Machine-learning estimates, not calculations

{"formula": "P6/mmm VB2(10-11) on Fddd Ag2SO4(011)", "xc": "surrogate r2SCAN+rVV10", "remark": "this method failed a lab check: work of separation", "work of separation W_sep [J m-2]": 1.22}
{"formula": "Im-3m Ta(110) on R-3m KYS2(10-14)", "xc": "surrogate r2SCAN+rVV10", "remark": "this method failed a lab check: work of separation", "work of separation W_sep [J m-2]": 1.29}
{"formula": "face-centered cubic Ni(111)/cubic YIr2(111)", "xc": "surrogate r2SCAN+rVV10", "work of separation W_sep [J m-2]": 3.54}
{"formula": "Pm-3m CuAu3(100) on Pm-3m VIr3(100)", "xc": "surrogate r2SCAN+rVV10", "work of separation W_sep [J m-2]": 5.04}
{"formula": "hexagonal Cd(0001)/face-centered cubic Pt(111)", "xc": "surrogate r2SCAN+rVV10", "work of separation W_sep [J m-2]": 2.71}
{"formula": "K(110) on MoN(10−11) (δ-MoN structure)", "xc": "surrogate r2SCAN+rVV10", "remark": "this method has passed no lab check, and failed one on pairs that react", "work of separation W_sep [J m-2]": 1.09}
{"formula": "orthorhombic TaNi3(010)/cubic AlAs(110)", "xc": "surrogate r2SCAN+rVV10", "remark": "this method failed a lab check: work of separation", "work of separation W_sep [J m-2]": 2.98}
{"formula": "WC-type ZrTe(10-10)/cubic Ir3Ge7(110)", "xc": "surrogate r2SCAN+rVV10", "work of separation W_sep [J m-2]": 0.99}
{"formula": "face-centered cubic Pd(100)/D019 Ti3Al(10-10)", "xc": "surrogate r2SCAN+rVV10", "work of separation W_sep [J m-2]": 5.4}
{"formula": "hexagonal Nd(0001)/tetragonal MgF2(101)", "xc": "surrogate r2SCAN+rVV10", "remark": "this method failed a lab check: work of separation", "work of separation W_sep [J m-2]": 0.64}
{"formula": "CsCl-type YAg(110)/rhombohedral RbSmO2(0001)", "xc": "surrogate r2SCAN+rVV10", "remark": "this method failed a lab check: work of separation", "work of separation W_sep [J m-2]": 0.29}
{"formula": "P63/mmc Ti2AlC(0001) on P6222 TaGe2(10-11)", "xc": "surrogate r2SCAN+rVV10", "work of separation W_sep [J m-2]": 3.99}
{"formula": "Fm-3m Cu(100) on Fd-3m MgCu2(111)", "xc": "surrogate r2SCAN+rVV10", "work of separation W_sep [J m-2]": 3.24}
{"formula": "I4/mcm Nb5Ge3(110) on P3121 GeO2(10-11)", "xc": "surrogate r2SCAN+rVV10", "remark": "this method failed a lab check: work of separation", "work of separation W_sep [J m-2]": 2.66}
{"formula": "P-62m Pt2Ge(11-21) on Cmcm ScGe(001)", "xc": "surrogate r2SCAN+rVV10", "work of separation W_sep [J m-2]": 3.15}
{"formula": "hexagonal MoP(10-10)/monoclinic Nb2Se3(10-1)", "xc": "surrogate r2SCAN+rVV10", "work of separation W_sep [J m-2]": 0.59}
{"formula": "hexagonal WC(10-10)/orthorhombic Cu3Sn(100)", "xc": "surrogate r2SCAN+rVV10", "work of separation W_sep [J m-2]": 2.74}
{"formula": "Cu3Au-type VIr3(110)/A15 Nb3Te(110)", "xc": "surrogate r2SCAN+rVV10", "work of separation W_sep [J m-2]": 6.24}
{"formula": "α-W(110)/monoclinic Ti8Se3(001)", "xc": "surrogate r2SCAN+rVV10", "work of separation W_sep [J m-2]": 3.94}
{"formula": "Li(110)/Sc-terminated ScB2(0001)", "xc": "surrogate r2SCAN+rVV10", "remark": "this method has passed no lab check, and failed one on pairs that react", "work of separation W_sep [J m-2]": 1.61}
{"formula": "monoclinic Nb2Se(100)/tetragonal TiAl(001)", "xc": "surrogate r2SCAN+rVV10", "work of separation W_sep [J m-2]": 3.28}
{"formula": "P4/nmm SrTiN2(001) on Pnma LaRhO3(001)", "xc": "surrogate r2SCAN+rVV10", "work of separation W_sep [J m-2]": 1.25}
{"formula": "TiAl(101) on LiYF4(101) (scheelite structure)", "xc": "surrogate r2SCAN+rVV10", "remark": "this method failed a lab check: a work of adhesion's change between two substrates", "work of separation W_sep [J m-2]": 0.7}
{"formula": "cubic TiC(100)/monoclinic HfS3(001)", "xc": "surrogate r2SCAN+rVV10", "remark": "this method failed a lab check: work of separation", "work of separation W_sep [J m-2]": 0.46}